Surrogate-model predictions

compound & functional & work of separation [J/m²] \\
\hline
P4/mmm FePd(101) on Pnma PtSi(100) & ML-predicted r²SCAN+rVV10 & 3.2 \\
B$_6$P(01$\bar{1}$2)/monoclinic HfZrO$_4$(102) [ferroelectric hafnia (210)] & ML-predicted r²SCAN+rVV10 & 2.17 \\
Pd$_7$Se$_4$(100)/ScGe(111) & ML-predicted r²SCAN+rVV10 & 2.36 \\
WC(10$\bar{1}$0)/TiW(100) [bcc (100)] & ML-predicted r²SCAN+rVV10 & 5.33 \\